Surrogate-model predictions

According to surrogate HSE06, the tungsten-potassium pair (W_Hf–K_i) in monoclinic HfO2 (remark: shallow levels aren't counted) has a transition level above valence band (+1/0) of 4.5 eV.

According to ML-estimated HSE06, O on C's site next to interstitial Mn in 4H-SiC in P63mc (remark: shallow levels aren't counted) has a transition level above valence band (+3/+2) of 0.54 eV.